Approximate values from a learned model for materials that may not exist

ML-r²SCAN gives amorphous Hf39Ta32Si22Al7 oxide (remark: a learned potential made the glass) an ε(0) of 12.9.

ML-r²SCAN predicts that amorphous La76Ba15Hf9 oxide (remark: a learned potential made the glass) has an ε(0) of 24.2.